Estimates for ideal, clean interfaces

surrogate r2SCAN+rVV10 run on RbErO2(10-14) [R-3m]/Cs2TeCl6(110) [Fm-3m] finished: work of separation = 0.42 J/m²
surrogate r2SCAN+rVV10 run on V3B2(110) [P4/mbm]/CaSnO3(01-12) [R-3] (remark: this method failed a lab check: work of separation) finished: work of separation = 3.12 J/m²
surrogate r2SCAN+rVV10 run on Au(111) [Fm-3m]/Pd2Si(11-21) [P-62m] finished: work of separation = 2.4 J/m²
surrogate r2SCAN+rVV10 run on RuO2(110) [P42/mnm]/TiB2(10-12) [P6/mmm] finished: work of separation = 5.09 J/m²
surrogate r2SCAN+rVV10 run on R3m CsGeI3(11-20) on Imma NiFe2O4(100) [spinel (110)] finished: work of separation = 0.62 J/m²
surrogate r2SCAN+rVV10 run on P4/nmm ZrS(001) on F-43m SiC(100) (remark: this method failed a lab check: work of separation) finished: work of separation = 2.33 J/m²
surrogate r2SCAN+rVV10 run on LuRh2(111) [Fd-3m]/MnPS3(001) [C2/m] (remark: this method failed a lab check: work of separation) finished: work of separation = 1.75 J/m²
surrogate r2SCAN+rVV10 run on Na(110) deposited on baddeleyite-type HfO2(001) (remark: this method failed a lab check: a work of adhesion's change between two substrates) finished: work of separation = 0.92 J/m²
surrogate r2SCAN+rVV10 run on Fm-3m Co(111) on P63/mmc MnTe(10-12) (remark: this method failed a lab check: work of separation) finished: work of separation = 1.72 J/m²
surrogate r2SCAN+rVV10 run on TmMg(100) [Pm-3m]/Pt(111) [Fm-3m] finished: work of separation = 4.99 J/m²
surrogate r2SCAN+rVV10 run on Pnma Ru2Si(010) on P2/c GdTaO4(001) (remark: this method failed a lab check: work of separation) finished: work of separation = 1.32 J/m²
surrogate r2SCAN+rVV10 run on CuI(110) [F-43m]/PdSe2(001) [Pbca] finished: work of separation = 0.22 J/m²